Calculated results with some random noise added

Q: What does approximate HSE06 give for C on the N sublattice with an interstitial O atom as its nearest neighbour in β-Si3N4 (P63/m)?
A: The binding energy of the pair in charge state -1 is 2.64 eV.

Task: estimate the approximate HSE06 result for C on N's site next to Mg on Ga's site in wurtzite GaN.
Answer: complex binding energy for total charge -2 -1.06 eV

Task: estimate the approximate HSE06 result for the Be_Si-P_C complex in 4H-SiC (P63mc).
Answer: binding energy for E_F pinned at the valence band's top 1.18 eV

Task: estimate the approximate HSE06 result for substitutional La on the Zr site adjacent to a single H interstitial in monoclinic ZrO2.
Answer: E_B (neutral) 4.72 eV

Task: estimate the approximate HSE06 result for a complex of magnesium substituting for hafnium and a silicon atom occupying a hafnium site in monoclinic HfO2 (remark: the host may rearrange around Mg_Hf–Si_Hf(0)).
Answer: neutral complex dissociation energy 1.34 eV

Task: estimate the approximate HSE06 result for B on Ga's site next to Si on Ga's site in ZB GaAs.
Answer: binding energy of the neutral pair 0.15 eV

Task: estimate the approximate HSE06 result for a complex of nitrogen on the oxygen site and tungsten in place of one indium atom in InGaZnO4 (P2/m) (an ordered alloy).
Answer: binding energy of the complex formed via N_O(-1) + W_In(+2) → N_O–W_In(+1) 1.7 eV